Compound & Symmetry & Case & Functional & Remark & Result \\
\hline
LaLuO₃(001) on a monoclinic BiVO₄(110) substrate & - & - & ML-r2SCAN+rVV10 & this method failed a lab check & interfacial work of separation 1.28 J m⁻² \\
potassium heptafluoroprotactinate(V) & #15 & (001)-oriented surface, from the bulk band edges & ML-DFT (r2SCAN) & - & ionization energy 8.99 eV \\
YMgPt & Pnma & neutral Pt vacancy, Pt-rich & ML-DFT (r2SCAN) & - & defect formation enthalpy ΔH_f 3.39 eV \\
cubic La₂O₃(110)/BaZrO₃(100) & - & - & ML-r2SCAN+rVV10 with HSE06 band edges & - & valence band offset (La₂O₃ relative to BaZrO₃) 0.05 eV \\